# Predictions of a model fitted to DFT (not simulated directly)

crystal & space group & functional & shear modulus [GPa] \\
\hline
KB5C & P3_1, No. 144 & ML-r²SCAN+rVV10 & 140 \\